These notes report only estimates from a machine-learned model of what the named methods would give, not calculations or measurements. Some random noise has been added.

Using surrogate HSE06, we find that the total binding energy (fully separated minus clustered, neutral charge states throughout) for a monovacancy with two Be and one Al substituted in its first shell in Si is 4.3 eV.
According to surrogate r2SCAN, the interfacial segregation energy for the Zn_i defect at the interface that SiGe(001) forms with Ni3Ge (Cu3Au type) (remark: an idealized interface) equals -2.5 eV.
For the defect-pair binding energy (all species neutral, positive for attraction) for the C-on-Se substitution with one As atom in place of a host Se atom as its nearest neighbour in monolayer MoSe2, the surrogate HSE06 value is 1.0 eV.
We report the surrogate r2SCAN minimum segregation energy (interface minus semiconductor interior, at the most favourable site) for the Ag interstitial at the plane of contact between Mo3Ge and Si(111) (remark: an idealized interface) as about -2.5 eV.
Density functional theory with surrogate HSE06 puts the interstitial trapping energy (energy before capture minus energy after, neutral charge states throughout) for a single SV defect in Si (Fd-3m) after capturing the Ag_i defect at about 4.3 eV.
As for Ag(111)/Pd2Si(11-21) (Fe2P structure) with C at an areal density of 11.3 nm^-2 between film and substrate (remark: this method has passed no lab check, and failed one on pairs that react), the relaxed separation work (lower of the values for leaving the impurity on the film or on the substrate) with surrogate r2SCAN+rVV10 comes out at 1.0 J/m².
The surrogate r2SCAN+rVV10 functional places the relaxed work of separation (impurity left on the energetically preferred surface) for paratellurite-type TeO2(101) coated with V(110), with 2.3e14 atoms/cm² of O at the boundary (remark: this method failed a lab check: a work of adhesion's change between two substrates) at 4.2 J/m².
Entry for the Mo/Si(110) heterointerface hosting an interstitial Nb atom (remark: an idealized interface): surrogate r2SCAN segregation energy (dopant energy at the best interface site minus that inside the semiconductor) = about -2.9 eV.
Going by surrogate HSE06, the attachment energy (one extra neutral interstitial joining a neutral cluster, positive if bound) for the vacancy-dopant cluster Bi2V in silicon after capturing an interstitial B atom should be 5.2 eV.
Within the surrogate r2SCAN+rVV10 approximation, the interfacial work of separation (both surfaces relaxed, impurity retained by the one that binds it more strongly) for Ag(111) on TiSi-ended Mn5Si3-type Ti5Si3(10-11) with B at a dose of 9.8e14 cm^-2 between them (remark: this method has passed no lab check, and failed one on pairs that react) takes the value 1.9 J/m2.
